Machine-learning estimates, not calculations

| crystal | method | remark | ideal work of separation [J/m2] |
|---|---|---|---|
| TiB(101) covered by VB$_2$(10$\bar{1}$1) | ML-predicted r2SCAN+rVV10 | - | 5.4 |
| P4/mmm FePt(101) on P213 CoSi(100) | ML-predicted r2SCAN+rVV10 | - | 3.4 |
| PrBr$_3$(10$\bar{1}$0) covered by Ti$_2$GaN(0001) | ML-predicted r2SCAN+rVV10 | this method failed a lab check: work of separation | 1.09 |
| TiCoSb(110) covered by NaErS$_2$(10$\bar{1}$4) | ML-predicted r2SCAN+rVV10 | - | 1.02 |
| Cu$_3$TaTe$_4$(100) covered by AlInP$_2$(100) [zincblende (110)] | ML-predicted r2SCAN+rVV10 | - | 0.55 |
| PtIn$_2$(111) covered by Rh(111) | ML-predicted r2SCAN+rVV10 | - | 2.74 |
| Zr$_3$O(11$\bar{2}$3) covered by ZrH$_2$(101) | ML-predicted r2SCAN+rVV10 | - | 2.35 |
| Fe(110) on ZnAl2O4(001) (spinel structure) | ML-predicted r2SCAN+rVV10 | this method failed a lab check: a work of adhesion's change between two substrates | 1.35 |
| PtSn$_2$(111) covered by Ti$_2$N(110) | ML-predicted r2SCAN+rVV10 | - | 2.83 |
| LaGa$_2$(0001) covered by NdPt$_2$(100) | ML-predicted r2SCAN+rVV10 | - | 2.97 |
| Ni(100) covered by PtSb(10$\bar{1}$1) | ML-predicted r2SCAN+rVV10 | - | 3.07 |
| TiSi$_2$(111) (Fddd) covered by tetragonal YSi$_2$(001) | ML-predicted r2SCAN+rVV10 | - | 1.99 |
| Pmmn RuB2(100) on Fm-3m Cu(110) | ML-predicted r2SCAN+rVV10 | - | 3.52 |
| BeS(110) covered by PaIr$_3$(100) | ML-predicted r2SCAN+rVV10 | this method failed a lab check: work of separation | 1.7 |
| C2/m HgCdO2(100) on F-43m BN(110) | ML-predicted r2SCAN+rVV10 | - | 1.51 |
| CuAl(10$\bar{1}$) covered by ScGe$_2$(021) | ML-predicted r2SCAN+rVV10 | - | 2.07 |
| Cmcm KCuO2(110) on Fm-3m Li2O(111) | ML-predicted r2SCAN+rVV10 | - | 0.57 |
| HfRu(100) covered by ZrB$_{12}$(100) | ML-predicted r2SCAN+rVV10 | - | 4.88 |
| P63/mmc Nb2AlC(0001) on Immm LiC(112) | ML-predicted r2SCAN+rVV10 | this method failed a lab check: work of separation | 2.86 |
| AgGaTe$_2$(110) covered by Ir$_3$Ge$_7$(110) | ML-predicted r2SCAN+rVV10 | this method failed a lab check: work of separation | 1.31 |
| AgScO$_2$(0001) covered by Ge$_4$As$_2$Te$_7$(0001) | ML-predicted r2SCAN+rVV10 | - | 1.06 |
| GaSb(111)B covered by TaB$_2$(10$\bar{1}$1) | ML-predicted r2SCAN+rVV10 | this method failed a lab check: work of separation | 1.27 |
| Pd$_3$Te$_2$(010) covered by NdTe(100) | ML-predicted r2SCAN+rVV10 | - | 1.57 |
| Fddd TiSi2(111) on Fm-3m ThO2(110) | ML-predicted r2SCAN+rVV10 | this method failed a lab check: work of separation | 0.98 |